Estimated by a model fitted to DFT

Calculations on Y on Zr's site next to interstitial N in m-ZrO2 with surrogate HSE06 (remark: shallow levels aren't counted) yield a transition level for +3/+2 relative to the VBM of 0.25 eV.
Calculations on a complex of sulfur on the oxygen site and titanium at a zirconium site in HfZrO4 (space group Pc) (an ordered alloy) with ML-HSE06 (remark: shallow levels aren't counted) yield a charge transition level (+6/+4) below the conduction band minimum of 4.52 eV.
Calculations on substitutional P on the O sublattice paired with an Y_Hf substitution in monoclinic HfO2 with ML-HSE06 (remark: shallow levels aren't counted) yield a +2/+1 thermodynamic level (from VBM) of 2.63 eV.
With ML-estimated HSE06, we obtain for C on Ga's site next to Si on Ga's site in zinc-blende GaAs (space group F-43m) a binding energy (positive if they attract) (C_Ga(-1) + Si_Ga(+1) → C_Ga–Si_Ga(0)) of 0.48 eV.
With ML-estimated HSE06, we obtain for the Be_Si-O_i complex in Si-I a stabilization energy of the pair in Be_Si(-2) + O_i(0) + h⁺ → Be_Si–O_i(-1) of 0.51 eV.
Calculations on a nearest-neighbor pair of the nitrogen vacancy and barium on the aluminum site in wurtzite AlN with estimated HSE06 yield an energy released by the reaction Ba_Al(-1) + v_N(-1) → Ba_Al–v_N(-2) of 1.71 eV.
Calculations on the V_O-C_i complex in anatase TiO2 (space group I41/amd) with ML-HSE06 (remark: shallow levels aren't counted) yield a transition level above valence band (+2/+1) of 3.32 eV.
Calculations on a Co_i interstitial next to an extra, interstitial Cu atom in 4H-SiC (space group P63mc) with ML-predicted HSE06 (remark: shallow levels aren't counted) yield a (+3/+2) level measured from the valence band maximum of 0.04 eV.